# Predictions of a model fitted to DFT for known or invented materials (not calculations)

Calculations on a neutral Sb monovacancy (V_Sb) in ZnSbO3 (space group R-3, No. 148) (Sb-rich regime) with ML-DFT-r2SCAN yield a formation enthalpy of 2.37 eV.
With ML-r2SCAN with HSE06 band edges, we obtain for TiAl2 on top of O-terminated diamond(111) (remark: this method failed a lab check) a φBn of 3.19 eV.
Calculations on TaS(AsS4) (space group C2/c, No. 15) with ML-r2SCAN+rVV10 yield a bulk elastic modulus of 20.1 GPa.
With ML-r2SCANh, we obtain for In4Ge2RuSi2O9 (space group I4/mmm, No. 139) a ΔHf of -1.76 eV atom⁻¹.
Calculations on a neutral S monovacancy (V_S) in KAgHfTe2S (space group Pnma, No. 62) (S-rich regime) with ML-DFT-r2SCAN yield a formation enthalpy of 3.12 eV.
Calculations on CsTlAg2F6 (space group R3, No. 146) with ML-DFT-r2SCAN yield a ΔHf of -1.87 eV atom⁻¹.
Calculations on S5La3 (space group Cmmm, No. 65) with ML-DFT-r2SCAN yield a ΔHf of -2.30 eV atom⁻¹.
Calculations on Li2CaHfCl8 (space group P-1, No. 2) with ML-r2SCAN+rVV10 yield a mh* of 3.4 m_e.